Estimated by a model fitted to DFT

Crystal & Theory & Remark & Work of separation W$_{sep}$ [J m⁻²] \\
\hline
Cd(0001) on HfN(110) (rock salt structure) & surrogate r²SCAN+rVV10 & this method has passed no lab check, and failed one on pairs that react & 2.12 \\
orthorhombic Cu$_3$Sn(001)/cubic ThN(111) & surrogate r²SCAN+rVV10 & - & 2.64 \\
hexagonal CdBr$_2$(0001)/tetragonal BaO$_2$(110) & surrogate r²SCAN+rVV10 & - & 0.31 \\
tetragonal Cu$_2$CdGeTe$_4$(001)/cubic LiAlGe(110) & surrogate r²SCAN+rVV10 & - & 0.8 \\
tetragonal Sn(100)/monoclinic Ir$_4$Si$_5$(001) & surrogate r²SCAN+rVV10 & - & 1.94 \\
cubic Pd$_{16}$S$_7$(110)/cubic HgPo(110) & surrogate r²SCAN+rVV10 & - & 2.11 \\
cubic LaMg$_2$(110)/monoclinic BaBiO$_3$(010) & surrogate r²SCAN+rVV10 & this method failed a lab check: work of separation & 3.68 \\
cubic Al(100)/hexagonal Ta$_4$AlC$_3$(0001) & surrogate r²SCAN+rVV10 & - & 4.11 \\